Machine-learning estimates, not calculations

crystal	method	remark	work of separation [J/m²]
Ta3N5 (001)/Gd3GaO6 (110) stack	estimated r²SCAN+rVV10	-	1.5
CuAu (101) on a Mo-terminated cubic perovskite-type SrMoO3 (001) substrate	estimated r²SCAN+rVV10	this method has passed no lab check, and failed one on pairs that react	1.67
Mo (100)/Ti8C5 (01-12) stack	estimated r²SCAN+rVV10	-	5.58
Zr (10-11)/SrS2 (001) stack	estimated r²SCAN+rVV10	this method failed a lab check: work of separation	3.49
TiSb2 (101)/TaNi2 (112) stack	estimated r²SCAN+rVV10	-	3.14
P63mc CdS(11-20) on I41/a HfGeO4(001)	estimated r²SCAN+rVV10	-	0.6
Sn (100)/InSb (110) stack	estimated r²SCAN+rVV10	this method failed a lab check: work of separation	0.64
AlP (100)/ZnAs2 (100) stack	estimated r²SCAN+rVV10	-	0.92